Learned estimates of DFT results for possibly hypothetical materials:

| compound | symmetry | method | daylight through a 10 nm film [%] |
|---|---|---|---|
| Y₂PdCuAl₄ | Amm2 | ML-DFT (r2SCAN) | 23 |
| La₃Ir₂ | R3̄m | ML-DFT (r2SCAN) | 28 |
| Y₂Rh₂Pt₄B | I4/mmm | ML-DFT (r2SCAN) | 16 |
| Mg₃As₈Pd | P3m1 | ML-DFT (r2SCAN) | 31 |